Task: estimate the ML-DFT-r2SCAN result for Ti3Ir5 (Cmmm, no. 65).
Answer: bulk modulus 277 GPa

Task: estimate the ML-DFT-r2SCAN result for As on 3C-SiC(110).
Answer: interface energy 2.0 J/m²

Q: What does ML-HSE06+D3 give for LaTbAs2O7 (R3, no. 146) (remark: 4f levels left out)?
A: The predicted band gap is 5.5 eV.

Q: What does ML-r2SCAN with HSE06's shift give for glassy Hf39Te33Se28 (remark: a learned potential made the glass; this method failed a lab check)?
A: The predicted Tauc gap is 1.9 eV.

Q: What does ML-DFT-r2SCAN give for Os6RhPt5 (Immm)?
A: The plasma frequency is 5.9 eV.

Task: estimate the ML-r2SCAN+rVV10 with HSE06 band edges result for a magnesium-for-calcium substitution (MgCa) in Ca2Bi2Se5 (P-3m1, no. 164) (remark: further charges may be stable).
Answer: transition level above valence band (0/-1) 1.7 eV

Q: What does ML-DFT-r2SCAN give for Ti5GeSb3 (P63/mcm, no. 193)?
A: The plasma frequency is 2.3 eV.

Q: What does ML-r2SCAN+rVV10 give for glassy P52Sb25In13Se10 (remark: a learned potential made the glass)?
A: The density is 4.7 g/cm³.